ML-r2SCAN+rVV10 shifted to the HSE06 gap predicts that KCrZnS₃ (P2₁/m) has a long-wavelength refractive-index anisotropy of 0.225. ML-r2SCAN+U shifted to the HSE06 gap gives Bi₂NiF₈ (C2/m) a long-wavelength refractive-index anisotropy of 0.039. ML-r2SCAN+rVV10 shifted to the HSE06 gap gives Ba₆N₃I₂Cl (P-3m1) a long-wavelength refractive-index anisotropy of 0.0103. ML-r2SCAN shifted to the HSE06 gap gives CsSiInO4 (Pna21) a long-wavelength refractive-index anisotropy of 0.0141.